To the reader: each result here is what a machine-learned model estimates the named functional would give, not a calculation or measurement. Some random noise has been added.

Estimated Eb (neutral pair from neutral constituents, energy released on pairing) for the La–Na complex (LaSi–NaSi) in 4H-SiC (P63mc, No. 186) (estimated HSE06 hybrid DFT): 0.5 eV.
Q: What is the estimated HSE06 hybrid DFT binding energy E_b (energy cost of separating the pair) for neutral pair from neutral constituents for the Ti–Pt complex (Tiᵢ–Pt_Hf) in zircon-type HfSiO₄? A: 8.98 eV.
This section concerns the vacancy-molybdenum pair ($\mathrm{V_{O}}$–$\mathrm{Mo_{Sn}}$) in α-tin monoxide (P4/nmm, No. 129), whose pair binding energy (isolated defects minus complex) for neutral pair from neutral constituents in estimated HSE06 hybrid DFT is 0.67 eV.
The estimated HSE06 hybrid DFT prediction for the association energy for neutral pair from neutral constituents (energy released on pairing) of interstitial Cu next to interstitial Mn in cubic Y2O3 (Ia-3) is about 0.3 eV.
When a complex of P at the O position and an interstitial Pd atom in cuprite Cu2O is treated with estimated HSE06 hybrid DFT, the E_bind (neutral pair from neutral constituents, energy cost of separating the pair) is 2.75 eV.
Modelling an interstitial vanadium atom paired with a Cl substitutional on O in wurtzite ZnO with estimated HSE06 hybrid DFT, one finds that the binding energy (positive if they attract) (between neutral defects) is -0.8 eV.
Entry for Co on Ga's site next to interstitial Na in CuAu-I ordered InGaAs2 (P-4m2, an ordered alloy): estimated HSE06 hybrid DFT Eb for neutral pair from neutral constituents (> 0 is attractive) = about 0.87 eV.
As for a Nb_Ga-Zr_i pair in zinc-blende GaAs (F-43m), the binding energy (neutral pair from neutral constituents, energy released on pairing) with estimated HSE06 hybrid DFT comes out at 1.5 eV.
The association energy (> 0 is attractive) for neutral pair from neutral constituents obtained with estimated HSE06 hybrid DFT for Co on Zn's site next to Re on Zn's site in zinc-blende ZnSe (F-43m) is 1.20 eV.
For the binding energy Eb for neutral defects (energy cost of separating the pair) of the (Sr_Ga–Nᵢ) defect complex in zincblende gallium phosphide (F4̄3m, cubic), estimated HSE06 hybrid DFT yields about 1.36 eV.
Entry for the Se-vacancy pair (Se_Te–V_Cd) in zinc-blende cadmium telluride: estimated HSE06 hybrid DFT binding energy (positive if they attract) (between neutral defects) = 0.0 eV.
